Estimated by a model fitted to DFT

{"formula": "sapphire (Al2O3)", "case": "Li on Al's site next to Mn on Al's site", "xc": "ML-predicted HSE06", "neutral-state association energy [eV]": 2.55}
{"formula": "polar orthorhombic HfO2", "case": "substitutional B on the Hf sublattice paired with C replacing an O atom", "xc": "surrogate HSE06", "binding energy evaluated at the host's own trapped hole's level [eV]": 2.57}